Estimated by a model fitted to DFT

Task: estimate the ML-HSE result for the P_S-Fe_Mo complex in 2H-MoS2 in P63/mmc (remark: shallow levels aren't counted).
Answer: E(0/−1) - E_VBM 0.17 eV

Task: estimate the ML-predicted HSE result for Al on Si's site next to Re on Si's site in α-quartz SiO2 in P3221 (remark: shallow levels aren't counted).
Answer: E(+1/0) - E_VBM 2.62 eV

Task: estimate the surrogate HSE result for the Mg_Hf-Fe_Hf complex in ordered Hf0.5Zr0.5O2 in Pc (an ordered alloy) (remark: shallow levels aren't counted).
Answer: E(+2/+1) - E_VBM 0.5 eV

Q: What does ML-HSE give for the H_i-I_O complex in rutile TiO2 (remark: shallow levels aren't counted)?
A: The E(+2/+1) - E_VBM is 3.28 eV.